Estimated by a model fitted to DFT

When I4/mmm TiAl3(112) on Fm-3m YB12(110) is calculated with ML-predicted r2SCAN+rVV10, the work of separation is 3.7 J/m². When PbZrO₃(001) grown on KH(100) is calculated with ML-predicted r2SCAN+rVV10, the work of separation is 1.5 J/m². We ran ML-predicted r2SCAN+rVV10 on F-43m BeTe(100) on Fm-3m MnSe(100) and found that its work of separation is 1 J/m². We ran ML-predicted r2SCAN+rVV10 on BiInO₃(010) grown on InP(110) and found that its work of separation is 1.3 J/m². We ran ML-predicted r2SCAN+rVV10 on RuAl(111) grown on Hf₅Al₃N(0001) and found that its work of separation is 5.4 J/m². We ran ML-predicted r2SCAN+rVV10 on P63/mmc Os(0001) on Pm-3m HfRu(110) and found that its work of separation is 5 J/m². When CoPt(100) grown on BeTe(111)A is calculated with ML-predicted r2SCAN+rVV10 (remark: this method failed a lab check: work of separation), the work of separation is 2.2 J/m². We ran ML-predicted r2SCAN+rVV10 on Ag₂F(101̄0) grown on TiAl₃(112) and found that its work of separation is 2.5 J/m². When Fm-3m NiSi2(111) on I4/mmm Pa(110) is calculated with ML-predicted r2SCAN+rVV10, the work of separation is 3.3 J/m². When I4/mmm TaNi2(001) on Fm-3m ZrN(100) is calculated with ML-predicted r2SCAN+rVV10, the work of separation is 4.1 J/m². When In(101) grown on TiAl(110) is calculated with ML-predicted r2SCAN+rVV10, the work of separation is 2 J/m². When CoGa(111) grown on CaF₂(111) is calculated with ML-predicted r2SCAN+rVV10 (remark: this method failed a lab check: work of separation), the work of separation is 1 J/m².